Machine-learning estimates, not calculations

[ML-predicted r²SCAN+rVV10] Ba3Nb2O8 (01-12) [R-3m] grown on AlInAs2 (100) [P-4m2] [zincblende (110)]: work of separation = 1.43 J/m²
[ML-predicted r²SCAN+rVV10] TaIrTe4 (001) [Pmn2_1] grown on TiSi (001) [Pnma]: work of separation = 0.85 J/m²
[ML-predicted r²SCAN+rVV10] BaZnF4 (010) [Cmc2_1] grown on RbNdS2 (10-14) [R-3m]: work of separation = 0.66 J/m²
[ML-predicted r²SCAN+rVV10] interface between CuZn (110) and TiO2 (001) (anatase structure) (remark: this method failed a lab check: a work of adhesion's change between two substrates): work of separation = 0.83 J/m²
[ML-predicted r²SCAN+rVV10] LaCu2 (10-11) [P6/mmm] grown on Cs2PtC2 (10-10) [P-3m1] (remark: this method failed a lab check: work of separation): work of separation = 0.36 J/m²
[ML-predicted r²SCAN+rVV10] La (100) [Fm-3m] grown on InTaO4 (110) [P2/c] (remark: this method failed a lab check: work of separation): work of separation = 3.01 J/m²
[ML-predicted r²SCAN+rVV10] Pr2O2Te (101) [I4/mmm] grown on RbYS2 (11-20) [R-3m]: work of separation = 0.79 J/m²
[ML-predicted r²SCAN+rVV10] Al2O3 (01-12) [R-3c] grown on AlGaN2 (010) [Pmc2_1] [wurtzite (10-10)]: work of separation = 1.3 J/m²